Estimates, from a fitted model

For each compound: ML-estimated E_g [eV]; ML-estimated Young modulus [gigapascals]; ML-estimated heat of formation [eV/atom]
RbTiF6 (space group P-1) | 5.37 27.3 -3.32
Zn₀.₉₆Ca₀.₀₄F₂ | 8.16 93 -2.71
EuZn2Sb1.92Bi0.08 | 0.40 55 -0.59
TaNaSe3 | 0.95 37.4 -0.97
ScNdHg2Te5 | 0.69 45.1 -0.94
Ga1 Mo3 Nb1 Se8 | 0.51 95 -0.80
K3 Pt1 S4 Sb1 | 1.92 27.4 -0.97
BaAu₂S₁.₄Se₀.₆ | 2.29 29.9 -0.96
O4 Zr3 | 0.46 243 -3.23
Cu1.96Ni0.04O | 2.30 25.7 -0.60
Cu1 Fe4 Mg1 Se8 | 0.43 65 -0.51
Ag1 In3 S5 | 1.76 55 -0.65
Cl₁.₈I₀.₂O₇ | 4.96 17.4 -0.09
K1.6Na0.4W2O7 (space group P21/c) | 3.49 70 -2.29
K₁.₁₄CdCu₀.₈₆SnS₄ | 1.92 40.5 -0.80
Cd₀.₉₇Cu₀.₀₃Te | 1.48 37.2 -0.48
Ba2LuSbO6 | 4.32 218 -3.04
P1 Rb3 S4 | 3.62 17.2 -1.21
B1 Sb1 Se4 Sn1 | 1.37 29.7 -0.31
Mn1.84Cd0.16Ga2Se5 | 2.35 49.5 -0.79
Ba₀.₈₁Zn₀.₁₉S | 3.30 64 -2.12
Ba1 Cs1 S3 Yb1 | 2.84 52 -2.15
Ga₄As₃Sb₀.₂₅P₀.₇₅ | 1.48 112 -0.42
Br2 Fe2 H8 K2 O13 Sb4 (space group Fdd2, No. 43) | 2.49 40.3 -1.35